Surrogate-model predictions

compound; functional; remark; work of separation [J/m²]
PdTe2(0001) grown on Cr(110); surrogate r2SCAN+rVV10; -; 2.31
Cr(110) on PtCoO2(11−20) (delafossite structure); surrogate r2SCAN+rVV10; this method has passed no lab check, and failed one on pairs that react; 3.91
YPO4(110) grown on ScVO4(110); surrogate r2SCAN+rVV10; -; 1.55
I-43d Cu15Si4(110) on Pn-3m Ag2O(110); surrogate r2SCAN+rVV10; this method failed a lab check: work of separation; 2.3
Hf3Ge2(111) grown on Nd2O2Se(01-11); surrogate r2SCAN+rVV10; this method failed a lab check: work of separation; 1.63
RbO(011) grown on Ta2O5(100); surrogate r2SCAN+rVV10; -; 0.5
PtSi(101) grown on Cs2Se3(110); surrogate r2SCAN+rVV10; this method failed a lab check: work of separation; 0.92
Ga(010) deposited on B-terminated YB2(0001) (aluminium diboride type); surrogate r2SCAN+rVV10; this method has passed no lab check, and failed one on pairs that react; 3.22
CoAl(110) grown on Bi2Se3(0001); surrogate r2SCAN+rVV10; this method failed a lab check: work of separation; 1.14
CoGa(110) grown on SrBi2O4(100); surrogate r2SCAN+rVV10; this method failed a lab check: work of separation; 0.43
cubic ZrO2(111) grown on SmSI(0001); surrogate r2SCAN+rVV10; -; 0.18
Mo5Si3(101) grown on Ta2C(01-11); surrogate r2SCAN+rVV10; -; 4.48
V2B3(010) grown on MgGeP2(001); surrogate r2SCAN+rVV10; this method failed a lab check: work of separation; 3.6
TlI(001) grown on ZrGeO4(112); surrogate r2SCAN+rVV10; -; 0.63
Ti2InN(0001) grown on TaSe3(10-1); surrogate r2SCAN+rVV10; -; 2.67
FeNi(101) grown on Bi(0001); surrogate r2SCAN+rVV10; -; 1.29